{"formula": "Sc2Rh2Ga", "sg": "Immm", "xc": "ML-r2SCAN", "resistivity times mean free path along best axis [×10⁻¹⁶ Ω m²]": 9.4}
{"formula": "Fr2Cs3Sn9Ge6O20", "sg": "Pca21", "xc": "ML-r2SCAN shifted to the HSE06 gap", "estimated onset above band gap [eV]": 0.347}